Estimated by a model fitted to DFT

At the surrogate r2SCAN+rVV10 level, F-43m CdTe(100) on P42/mnm MnF2(110) shows an interfacial work of separation of 0.48 J/m².
At the surrogate r2SCAN+rVV10 level, Co2FeAl(111) [Fm-3m] on top of RbLuO2(0001) [R-3m] (remark: this method failed a lab check: work of separation) shows an interfacial work of separation of 0.44 J/m².
At the surrogate r2SCAN+rVV10 level, Fd-3m SrPd2(100) on Pm-3m ScPt(111) shows an interfacial work of separation of 2.45 J/m².
According to surrogate r2SCAN+rVV10, Ti2AlN(0001) [P63/mmc] on top of ZnS(0001)A [P63mc] (remark: this method failed a lab check: work of separation) has an interfacial work of separation of 2.21 J/m².
At the surrogate r2SCAN+rVV10 level, PaIr3(100) [Pm-3m] on top of PbTiO3(100) [P4mm] (remark: this method failed a lab check: work of separation) shows an interfacial work of separation of 3 J/m².
According to surrogate r2SCAN+rVV10, In(101) in contact with Al2SiO5(001) (remark: this method failed a lab check: a work of adhesion's change between two substrates) has an interfacial work of separation of 0.78 J/m².
According to surrogate r2SCAN+rVV10, Cr3C(011) [Pnma] on top of CaTiO3(100) [Pnma] (remark: this method failed a lab check: work of separation) has an interfacial work of separation of 2.6 J/m².
According to surrogate r2SCAN+rVV10, I4/mcm CoSn2(100) on P63/mcm Y5Si3(10-10) has an interfacial work of separation of 2.48 J/m².